Surrogate-model predictions

{"formula": "TiGa3(112) on a Ru(10-11) substrate", "xc": "ML-predicted r2SCAN+rVV10", "work of separation [J/m²]": 4.74}
{"formula": "Fm-3m RbF(100) on Pa-3 FeS2(100)", "xc": "ML-predicted r2SCAN+rVV10", "work of separation [J/m²]": 0.34}
{"formula": "Pmmn Cu3Al(001) on I4/mmm TiAl3(101)", "xc": "ML-predicted r2SCAN+rVV10", "work of separation [J/m²]": 3.13}
{"formula": "P-6m2 TaN(11-20) on Fm-3m Rb2Te(111)", "xc": "ML-predicted r2SCAN+rVV10", "remark": "this method failed a lab check: work of separation", "work of separation [J/m²]": 1.12}
{"formula": "interface between K(110) and HfC(110)", "xc": "ML-predicted r2SCAN+rVV10", "remark": "this method has passed no lab check, and failed one on pairs that react", "work of separation [J/m²]": 1.17}
{"formula": "PdGa(110) on a PtCoO2(0001) substrate", "xc": "ML-predicted r2SCAN+rVV10", "work of separation [J/m²]": 4.84}
{"formula": "Pt(100) on a Zn3P2(001) substrate", "xc": "ML-predicted r2SCAN+rVV10", "remark": "this method failed a lab check: work of separation", "work of separation [J/m²]": 3.18}
{"formula": "PrCd(111) on a BiOBr(001) substrate", "xc": "ML-predicted r2SCAN+rVV10", "remark": "this method failed a lab check: work of separation", "work of separation [J/m²]": 1.11}
{"formula": "Co(0001) on Nb2C(01−12) (anti-CdI2 structure)", "xc": "ML-predicted r2SCAN+rVV10", "remark": "this method has passed no lab check, and failed one on pairs that react", "work of separation [J/m²]": 3.6}
{"formula": "Zr5Te4(100) on a Sc3InN(110) substrate", "xc": "ML-predicted r2SCAN+rVV10", "work of separation [J/m²]": 1.02}
{"formula": "AlB2-type YSi2(10-10) on an Al(100) substrate", "xc": "ML-predicted r2SCAN+rVV10", "work of separation [J/m²]": 2.1}
{"formula": "SrTl(111) on a Ni3Se2(10-11) substrate", "xc": "ML-predicted r2SCAN+rVV10", "work of separation [J/m²]": 1.35}